Estimates, from a fitted model

Columns: ML-estimated band gap [electronvolts]; ML-estimated bulk modulus [GPa]; ML-estimated thermal conductivity λ [W/(m K)]; ML-estimated high-frequency dielectric constant; ML-estimated highest phonon frequency [cm⁻¹]
Ba2PdN2, 0.76, 57, 2.3, 8.4, 734
PtBaO3, 1.90, 90, 4.0, 4.93, 617
CdYBrO2, 3.88, 73, 3.3, 4.00, 570
AlLaZnS4, 3.39, 57, 1.2, 5.8, 465
Gd13CsS20, 2.45, 72, 1.2, 6.7, 343
Ag2In2SiS1.2O4.8, 2.39, 84, 1.5, 4.35, 911
TlYbS2, 1.73, 50, 1.4, 7.0, 265
AlAs0.79P0.21, 2.13, 78, 26, 7.9, 421
Sr0.2Ba0.8NiF4, 4.92, 59, 1.9, 2.26, 520
Sr0.95Ba0.05Cu2O2, 3.30, 80, 1.4, 5.01, 609
Li3Ca0.94Ba0.06MnN3, 1.22, 78, 4.2, 5.8, 831
Ca2Pd2.85Ni0.15O8, 1.32, 124, 6.1, 5.9, 636
Li4FeO4, 1.45, 75, 4.9, 3.98, 723
HoSb2B3Se4O5, 2.27, 29.3, 1.8, 4.91, 1322
La0.98Ba0.1Fe0.9O3, 2.29, 165, 4.5, 5.5, 661
Ag2Sb4O11, 2.40, 136, 6.0, 3.95, 792
Zn0.59Cu0.41O, 2.15, 122, 5.5, 4.67, 605
Sn0.11Pb0.89S, 0.54, 49.8, 1.0, 17.6, 124
Cs1.88Rb0.12SnP2Se6, 2.07, 14.9, 0.49, 5.6, 475
Zn0.1Mg0.9Ga2O4 (Fd-3m, No. 227), 5.32, 186, 10, 3.31, 729
CdKSb (P6_3mc, No. 186), 0.41, 25.6, 1.6, 10.2, 157
Sc2LiKSe4, 2.15, 46.7, 2.1, 6.2, 315
Ag2TiY2Cs2Se7, 1.23, 34.8, 0.53, 6.4, 263
Cs4Ho3Fe2O9, 2.84, 70, 1.8, 3.61, 650
Cd4AsPBr3, 2.04, 33.7, 0.77, 5.8, 307
Sr3V2Te4O16, 2.92, 54, 1.3, 3.90, 889
Zn0.2Cd0.8Br2, 4.28, 19.9, 0.9, 3.66, 207
Sb0.35Bi0.65SI, 1.63, 23.0, 0.67, 9.7, 294
Fe0.7In0.3CrO3, 1.69, 212, 6.1, 5.7, 694
Sb1.2P0.8S3, 2.17, 18.9, 1.2, 7.7, 515
Ag5SbO4 (Cmc21), 1.85, 50, 0.69, 5.8, 576
SrBa2TeO6, 4.12, 111, 1.7, 3.60, 745